* HoPbPd in Pnma, (013) surface: ML-r2SCAN surface energy 1.00 J/m²
* cubic Mn3Al in Pm-3m, no. 221, (221) surface plane: ML-r2SCAN surface energy 1.80 J/m²
* orthorhombic C15WN16 in Cmmm, no. 65, (001) surface plane: ML-r2SCAN surface energy 0.08 J/m²
* hexagonal NbSb in P63/mmc, no. 194, (10-13) surface plane: ML-r2SCAN+rVV10 surface energy 1.55 J/m²
* monoclinic Ta10O9 in C2/m, no. 12, (001) surface plane: ML-r2SCAN surface energy 1.34 J/m²
* TaTiRh6 in P63/mmc, (10-10) surface: ML-r2SCAN surface energy 2.55 J/m²
* cubic antiperovskite lithium oxychloride, (221) surface plane: ML-r2SCAN surface energy 0.63 J/m²
* Si5Ni5Sn2Au2O20 in P-1, (103) surface: ML-r2SCAN+rVV10 surface energy 1.16 J/m²
* tetragonal Nb5Pu2In in I4/mmm, no. 139, (118) surface plane: ML-r2SCAN surface energy 1.76 J/m²
* orthorhombic La3Pt2Ga3 in Cmcm, no. 63, (041) surface plane: ML-r2SCAN surface energy 0.92 J/m²
* Al6GaTe5 in C2/m, (001) surface: ML-r2SCAN+rVV10 surface energy 0.19 J/m²
* MgAu3Al5 in C2/c, (100) surface: ML-PBEsol surface energy 1.21 J/m²
* tetragonal Rh7Cd in I4/mmm, no. 139, (116) surface plane: ML-r2SCAN surface energy 1.95 J/m²
* triclinic LuSc22MoSe24S24 in P1, no. 1, (001) surface plane: ML-r2SCAN+rVV10 surface energy 0.48 J/m²
* monoclinic Cu3MoO6 in C2/c, no. 15, (13-3) surface plane: ML-r2SCAN surface energy 0.57 J/m²
* TiO2Sb in P4/mmm, (110) surface: ML-PBEsol surface energy 0.44 J/m²